| Compound | Symmetry | Functional | Optical constant n at 589 nm |
|---|---|---|---|
| monoclinic P12H9I2O3Pb | Cm, #8 | ML-r²SCAN+rVV10 shifted to the HSE06 gap | 2.4 |
| Hf3V6Ga2O2F20 | P-1 | ML-r²SCAN shifted to the HSE06 gap | 1.9 |